Estimates, from a fitted model

Columns: ML-estimated band gap [electronvolts]; ML-estimated static dielectric constant; ML-estimated Debye temperature θ_D [K]; ML-estimated formation enthalpy [eV per atom]
HfGeSe<sub>4</sub> = 1.27 18 210 -0.90
BaCa<sub>2</sub>O<sub>3</sub> = 5.50 18 448 -3.14
Li<sub>2</sub>Ga<sub>4</sub>Se<sub>2</sub>S<sub>5</sub> = 3.38 9 290 -1.09
GaN<sub>0.95</sub>As<sub>0.05</sub> = 2.78 10 610 -0.68
Sr<sub>0.9</sub>Ba<sub>0.1</sub>Cu<sub>2</sub>O<sub>2</sub> (I4<sub>1</sub>/amd, No. 141) = 3.26 13 284 -1.58
TaBe<sub>2</sub>N<sub>3</sub> = 2.52 27 607 -1.20
Eu<sub>0.96</sub>Sr<sub>0.04</sub>LiSb = 0.79 17 230 -1.09
Hg<sub>3</sub>P<sub>0.2</sub>As<sub>0.8</sub>O<sub>4</sub> = 2.48 13 166 -0.94
CeClO<sub>0.92</sub>S<sub>0.08</sub> = 2.97 13 318 -3.44
La<sub>4</sub>InBi<sub>0.2</sub>Sb<sub>0.8</sub>S<sub>9</sub> = 2.00 23 263 -1.80
AsPb<sub>2</sub>ClO<sub>7</sub> = 4.28 22 213 -0.94
Hg0.85Sn0.15Se = 0.76 28 141 -0.27
HgSm<sub>2</sub>Se<sub>4</sub> = 1.36 18 180 -1.57
Li3Bi3W2O12 = 3.17 36 319 -1.93
Ba3NiP2O9 = 4.51 11 404 -2.93
Sb<sub>1.6</sub>As<sub>0.4</sub>Se<sub>3</sub> = 1.14 90 178 -0.23
MnTl<sub>2</sub>SiTe<sub>4</sub> = 1.06 24 132 -0.33
Ga1.81Tl0.19S2.8 = 3.01 11 280 -0.95
InH<sub>11</sub>Se<sub>2</sub>O<sub>13</sub> (P2<sub>1</sub>/c, No. 14) = 4.96 5.8 311 -1.06
ordered Al<sub>0.5</sub>In<sub>1.5</sub>S<sub>3</sub> = 2.50 13 262 -0.92
BaAlCuS<sub>3</sub> = 2.94 10 299 -1.56
NaNdAs<sub>4</sub>O<sub>12</sub> = 4.57 9 398 -1.96
Cmcm BaGdAgSe3 = 2.12 15 206 -1.74